# A fitted model's guesses for materials that may not exist

ML-r²SCAN+rVV10 gives K7NdScTb3Te11 (P2_1) a density-of-states mass md* for holes of 1.01 m0.

ML-DFT-r2SCAN predicts that BaY2Pt3 (Cmmm) has a 550 nm reflectance of 47.4 %.

ML-DFT-r2SCAN gives Ga2SeS2 (Cc) (at 300 K) a percentage share of four-phonon interactions in the scattering of heat-conducting phonons of 11.1.

ML-r²SCAN+rVV10 predicts that a Pb(001) coating on TeO2(100) (remark: this method failed a lab check) has a work of adhesion (capped at twice the metal surface energy) of 0.322 J/m^2.

ML-DFT-r2SCAN predicts that Y2TeAg (C2/m) has an atomisation energy per atom of 4.24 eV atom⁻¹.

ML-DFT-r2SCAN gives FePtRh6 (P4/mmm) a vibrational free energy at 100 K of 27.5 meV per atom.

ML-r²SCAN, against HSE06's band edges gives Na on Sr's site in SrIrTlH6 (F-43m) an ionization energy of the deepest defect level, measured from the nearer band edge of 0.76 eV.

ML-DFT-HSE06 gives Cl4FrKPb (P2_1/c) a reflectance in the transparent region below the gap of 0.069.